## amorphous zinc silicon oxynitride (Si/(Zn+Si) = 0.33, N/(N+O) = 0.44)
ML-r²SCAN+rVV10 results
remark: a learned potential made the glass
density (d): 4.4 g/cm3

## amorphous silicon aluminum oxynitride (Al/(Si+Al) = 0.04, N/(N+O) = 0.33)
ML-r²SCAN+rVV10 results
remark: a learned potential made the glass
density (d): 2.6 g/cm3

## amorphous Ta72Ge28 oxide
ML-r²SCAN+rVV10 results
remark: a learned potential made the glass
density (d): 6.5 g/cm3

## amorphous La72Co21Y7 oxide
ML-r²SCAN+rVV10 results
remark: a learned potential made the glass
density (d): 6.1 g/cm3

## amorphous Ti69Nb31
ML-r²SCAN results
remark: a learned potential made the glass
density (d): 5.8 g/cm3

## amorphous lanthanum silicon hafnium oxynitride (Si/(La+Si+Hf) = 0.2, Hf/(La+Si+Hf) = 0.16, N/(N+O) = 0.6)
ML-r²SCAN+rVV10 results
remark: a learned potential made the glass
density (d): 6.4 g/cm3

## amorphous Hf<sub>0.4</sub>Zr<sub>0.34</sub>W<sub>0.26</sub>O<sub>2.26</sub>
ML-r²SCAN+rVV10 results
remark: a learned potential made the glass
density (d): 7.0 g/cm3

## amorphous Ge<sub>0.25</sub>Te<sub>0.28</sub>Se<sub>0.47</sub>
ML-r²SCAN+rVV10 results
remark: a learned potential made the glass
density (d): 4.6 g/cm3

## amorphous silicon lanthanum oxynitride (La/(Si+La) = 0.19, N/(N+O) = 0.47)
ML-r²SCAN+rVV10 results
remark: a learned potential made the glass
density (d): 3.6 g/cm3

## amorphous La<sub>0.5</sub>Zr<sub>0.42</sub>Bi<sub>0.08</sub>O<sub>1.71</sub>
ML-r²SCAN+rVV10 results
remark: a learned potential made the glass
density (d): 6.2 g/cm3

## amorphous Fe61Cu23P16
ML-r²SCAN results
remark: a learned potential made the glass
density (d): 7.5 g/cm3

## amorphous Fe<sub>0.72</sub>Ta<sub>0.19</sub>C<sub>0.09</sub>
ML-r²SCAN results
remark: a learned potential made the glass
density (d): 10.1 g/cm3

## amorphous Nb<sub>0.72</sub>Sr<sub>0.28</sub>O<sub>2.08</sub>
ML-r²SCAN+rVV10 results
remark: a learned potential made the glass
density (d): 4.5 g/cm3

## amorphous P<sub>0.55</sub>Si<sub>0.33</sub>Bi<sub>0.12</sub>O<sub>2.215</sub>
ML-r²SCAN+rVV10 results
remark: a learned potential made the glass
density (d): 3.2 g/cm3

## amorphous Fe<sub>0.72</sub>W<sub>0.17</sub>Si<sub>0.11</sub>
ML-r²SCAN results
remark: a learned potential made the glass
density (d): 9.9 g/cm3

## amorphous Ge<sub>0.18</sub>Si<sub>0.21</sub>Te<sub>0.52</sub>Se<sub>0.09</sub>
ML-r²SCAN+rVV10 results
remark: a learned potential made the glass
density (d): 4.6 g/cm3

## amorphous Zr<sub>0.78</sub>Ti<sub>0.09</sub>B<sub>0.13</sub>
ML-r²SCAN results
remark: a learned potential made the glass
density (d): 6.2 g/cm3

## amorphous Al97Si3 oxynitride with 8% N
ML-r²SCAN+rVV10 results
remark: a learned potential made the glass
density (d): 3.1 g/cm3

## amorphous La<sub>0.73</sub>Si<sub>0.16</sub>Y<sub>0.11</sub>O<sub>1.58</sub>
ML-r²SCAN+rVV10 results
remark: a learned potential made the glass
density (d): 5.7 g/cm3

## amorphous In<sub>0.47</sub>Zn<sub>0.32</sub>Hf<sub>0.13</sub>Sn<sub>0.08</sub>O<sub>1.445</sub>
ML-r²SCAN+rVV10 results
remark: a learned potential made the glass
density (d): 7.0 g/cm3

## amorphous Sb91Ba9 oxide
ML-r²SCAN+rVV10 results
remark: a learned potential made the glass
density (d): 5.7 g/cm3

## amorphous Hf<sub>0.58</sub>Zr<sub>0.22</sub>Mg<sub>0.2</sub>O<sub>1.8</sub>
ML-r²SCAN+rVV10 results
remark: a learned potential made the glass
density (d): 7.7 g/cm3

## amorphous Sn<sub>0.48</sub>Al<sub>0.35</sub>Ti<sub>0.11</sub>In<sub>0.06</sub>O<sub>1.795</sub>
ML-r²SCAN+rVV10 results
remark: a learned potential made the glass
density (d): 5.4 g/cm3

## amorphous Ge<sub>0.07</sub>Sb<sub>0.08</sub>Te<sub>0.85</sub>
ML-r²SCAN+rVV10 results
remark: a learned potential made the glass
density (d): 5.7 g/cm3